Surrogate-model predictions

According to ML-predicted r²SCAN+rVV10, a cubic YN (100)/orthorhombic RuSb₂ (101) stack has a work of separation of 1.27 J/m².
According to ML-predicted r²SCAN+rVV10, a cubic TaN (100)/tetragonal Ti₂N (110) stack has a work of separation of 3.93 J/m².
At the ML-predicted r²SCAN+rVV10 level, a hexagonal Ta₅N₆ (0001)/hexagonal BN (0001) stack (remark: this method failed a lab check: work of separation) shows a work of separation of 1.05 J/m².
At the ML-predicted r²SCAN+rVV10 level, a tetragonal Nb₄N₅ (100)/orthorhombic ThS₂ (001) stack (remark: this method failed a lab check: work of separation) shows a work of separation of 1.53 J/m².
At the ML-predicted r²SCAN+rVV10 level, an antifluorite Na₂Te (110)/B1 KI (100) stack shows a work of separation of 0.33 J/m².
At the ML-predicted r²SCAN+rVV10 level, Os(0001) on HfGeO4(112) (scheelite structure) (remark: this method failed a lab check: a work of adhesion's change between two substrates) shows a work of separation of 1.99 J/m².
At the ML-predicted r²SCAN+rVV10 level, an orthorhombic Cu₂SnTe₃ (010)/CrB-type NiB (010) stack shows a work of separation of 1.16 J/m².
According to ML-predicted r²SCAN+rVV10, a hexagonal Hf₅Ge₃ (10-10)/double perovskite Ca₃WO₆ (010) stack (remark: this method failed a lab check: work of separation) has a work of separation of 2.57 J/m².